Rough figures, taken from calculations and perturbed at random.

Applied to P replacing Sb at the interface between InAs and the GaSb(001) substrate (1.33×10¹⁴ per cm²), approximate r2SCAN gives the impurity segregation energy (interface minus bulk GaSb) as about -0.1 eV.
According to approximate r2SCAN, the impurity segregation energy (interface minus bulk In0.5Al0.5As) for C in place of As or P at the interface of In0.5Al0.5As on InP(001) (1.43×10¹⁴ per cm²) equals 0.1 eV.
In approximate r2SCAN, the impurity segregation energy (interface minus bulk GaAs) associated with Sc in place of Al or Ga at the interface of Al0.5Ga0.5As on GaAs(001) (1.56×10¹⁴ per cm²) is about -0.03 eV.
When the Ge/Si0.25Ge0.75(001) heterojunction with H incorporated interstitially at the interface (1.59×10¹⁴ per cm²) (remark: the alloy is an ordered stand-in) is treated with approximate r2SCAN, the dopant segregation energy (interface minus Ge bulk) is about -0.01 eV.
For N replacing As at the interface between In0.5Al0.5As and the In0.5Ga0.5As(001) substrate (1.44×10¹⁴ per cm²), the approximate HSE06 impurity segregation energy (interface minus bulk In0.5Al0.5As) is about 0.0 eV.
We consider an interstitial fluorine atom at the interface of In0.5Al0.5P grown on (001)-oriented In0.5Ga0.5P (1.55×10¹⁴ per cm²), for which the approximate r2SCAN impurity segregation energy (interface minus bulk In0.5Ga0.5P) is about -0.63 eV.
Approximate r2SCAN dopant segregation energy (interface minus Si bulk) for Li (interstitial) at the boundary between the Si0.5Ge0.5 layer and the underlying Si(110) (0.6×10¹⁴ per cm²) (remark: the alloy is an ordered stand-in): about -0.09 eV.
Entry for indium substituted for aluminum or gallium at the interface between Al0.25Ga0.75As and the GaAs(001) substrate (1.56×10¹⁴ per cm²): approximate HSE06 impurity segregation energy (interface minus bulk Al0.25Ga0.75As) = 0.0 eV.
The predicted impurity segregation energy (interface minus bulk In0.5Ga0.5As) for O in place of As at the interface of In0.5Al0.5As on In0.5Ga0.5As(001) (1.44×10¹⁴ per cm²), using approximate HSE06, is about -1.04 eV.
The impurity segregation energy (interface minus bulk InP) that approximate r2SCAN assigns to Mg in place of Ga or In at the interface of In0.5Ga0.5As on InP(001) (1.43×10¹⁴ per cm²) is -0.2 eV.
In this work, the impurity segregation energy (interface minus bulk Al0.25Ga0.75N) for boron substituted for aluminum or gallium at the interface between Al0.25Ga0.75N and the GaN(0001) substrate (0.71×10¹⁴ per cm²) at the approximate r2SCAN level is about 0.15 eV.
For the impurity segregation energy (interface minus bulk In0.5Ga0.5As) of S replacing As at the interface between In0.5Al0.5As and the In0.5Ga0.5As(001) substrate (0.72×10¹⁴ per cm²), approximate r2SCAN yields about 0.01 eV.
Estimated dopant segregation energy (interface minus Ge bulk) for a substitutional B impurity (Ge or Si site) at the Ge-on-Si(001) interface (1.69×10¹⁴ per cm²) (approximate r2SCAN): 0.2 eV.
We consider N in place of Ge or Si at the interface of Si0.75Ge0.25 on Si(110) (1.19×10¹⁴ per cm²) (remark: another sort of site lies lower; the alloy is an ordered stand-in), for which the approximate HSE06 dopant segregation energy (interface minus Si bulk) is about -0.16 eV.
Approximate r2SCAN | substitutional Te on Ge or Si sites at the Si0.75Ge0.25/Si(001) interface (0.84×10¹⁴ per cm²) (remark: the alloy is an ordered stand-in) | dopant segregation energy (interface minus Si bulk) | -0.02 eV
System: Se_Ge or Se_Si at the Ge/Si0.25Ge0.75(001) heterointerface (1.59×10¹⁴ per cm²) (remark: the alloy is an ordered stand-in); functional: approximate HSE06; dopant segregation energy (interface minus Ge bulk): about -0.11 eV.
